Estimates for ideal, clean interfaces

{"compound": "AgIn5Se8 (001) on a MgMoN2 (10-12) substrate", "method": "estimated r2SCAN+rVV10", "work of separation [J/m²]": 0.52}
{"compound": "AgAlTe2 (101) on a MgSb2O6 (001) substrate", "method": "estimated r2SCAN+rVV10", "work of separation [J/m²]": 1.62}
{"compound": "Co2FeSi (110) on a ThS2 (100) substrate", "method": "estimated r2SCAN+rVV10", "remark": "this method failed a lab check: work of separation", "work of separation [J/m²]": 1.48}
{"compound": "AlB2 (10-12) on a Sr (10-10) substrate", "method": "estimated r2SCAN+rVV10", "work of separation [J/m²]": 2.11}
{"compound": "Pm-3m LaZn(100) on Im-3m W(111)", "method": "estimated r2SCAN+rVV10", "work of separation [J/m²]": 3.94}
{"compound": "NbFeSb (110) on a ZnTe (110) substrate", "method": "estimated r2SCAN+rVV10", "work of separation [J/m²]": 1.95}
{"compound": "P6/mmm MgB2(10-11) on Fm-3m GeTe(100)", "method": "estimated r2SCAN+rVV10", "remark": "this method failed a lab check: work of separation", "work of separation [J/m²]": 1.29}
{"compound": "YPt2 (100) on a Nb4AlC3 (0001) substrate", "method": "estimated r2SCAN+rVV10", "work of separation [J/m²]": 3.99}
{"compound": "Cs (100) on a cubic GeTe (100) substrate", "method": "estimated r2SCAN+rVV10", "remark": "this method failed a lab check: work of separation", "work of separation [J/m²]": 0.56}
{"compound": "TaSb2 (20-1) on a MoB2 (01-12) substrate", "method": "estimated r2SCAN+rVV10", "work of separation [J/m²]": 2.02}
{"compound": "Co2B (101) on a ZrTe3 (001) substrate", "method": "estimated r2SCAN+rVV10", "work of separation [J/m²]": 1.58}
{"compound": "NbIr3 (111) on a V2B3 (111) substrate", "method": "estimated r2SCAN+rVV10", "work of separation [J/m²]": 4.44}
{"compound": "Pm-3m YPd3(110) on Pnnm Ti2Se(010)", "method": "estimated r2SCAN+rVV10", "work of separation [J/m²]": 3.07}
{"compound": "YIr2 (111) on a tetragonal GeO2 (101) substrate", "method": "estimated r2SCAN+rVV10", "remark": "this method failed a lab check: work of separation", "work of separation [J/m²]": 2.97}
{"compound": "Fm-3m Al(110) on Fm-3m LiH(100)", "method": "estimated r2SCAN+rVV10", "remark": "this method failed a lab check: work of separation", "work of separation [J/m²]": 0.46}
{"compound": "Cmcm TiSi2(010) on Fm-3m CaS(100)", "method": "estimated r2SCAN+rVV10", "remark": "this method failed a lab check: work of separation", "work of separation [J/m²]": 0.89}